Estimates, from a fitted model

# ML-estimated high-frequency permittivity; ML-estimated band gap [eV]; ML-estimated rigidity modulus [gigapascals]; ML-estimated thermal conductivity [W/(m K)]; ML-estimated compression modulus [gigapascals]
SbP 23.7, 0.8, 28.2, 9.2, 42.0
Cu4CeP12 16.6, 0.64, 57, 4.94, 89
Au3Nd4LaSrO13 5.1, 2.4, 55, 1.51, 130
ClO3 2.56, 6.6, 6.5, 2.17, 10.4
Ba3PN 8.7, 1.1, 16.7, 1.06, 34.7
Ge2In2Te5 18.7, 0.73, 15.3, 0.62, 33.5
Pb1.83Mg0.27Nb1.73O6.39 5.7, 3.5, 39.5, 1.12, 88
Lu2P6IrO20 2.79, 2.6, 34.1, 2.87, 45.8